Estimated by a model fitted to DFT

Compound	Functional	Remark	Interfacial work of separation [J m-2]
Pm-3m MgAg(100) on P63mc CuI(11-20)	ML-estimated r²SCAN+rVV10	this method failed a lab check: work of separation	0.9
PtCoO₂(0001) on an AlPO₄(10-10) substrate	ML-estimated r²SCAN+rVV10	this method failed a lab check: work of separation	1.7